Estimated by a model fitted to DFT

ML-estimated r²SCAN+rVV10 gives Sc3InN(111) with a CoSn2(100) overlayer an ideal work of separation of 2.2 J/m^2. ML-estimated r²SCAN+rVV10 gives Pm-3m YZn(111) on P42/mnm GeO2(101) (remark: this method failed a lab check: work of separation) an ideal work of separation of 3.4 J/m^2. ML-estimated r²SCAN+rVV10 predicts that Pnma CoB(210) on Pnma Ir2Si(001) has an ideal work of separation of 3.8 J/m^2. ML-estimated r²SCAN+rVV10 gives Zr(0001) on NbC(001) (rock salt structure) (remark: this method has passed no lab check, and failed one on pairs that react) an ideal work of separation of 3.5 J/m^2. ML-estimated r²SCAN+rVV10 predicts that Al(110) with a Pd7Se2(001) overlayer has an ideal work of separation of 3.8 J/m^2. ML-estimated r²SCAN+rVV10 predicts that P-3m1 ZrTe2(0001) on P21/m Pt6Si5(001) has an ideal work of separation of 1 J/m^2. ML-estimated r²SCAN+rVV10 predicts that Ti5Se4(110) with a NiSb(0001) overlayer has an ideal work of separation of 1.9 J/m^2. ML-estimated r²SCAN+rVV10 predicts that Ta2C(01-11) with a TiSe2(0001) overlayer has an ideal work of separation of 1.5 J/m^2.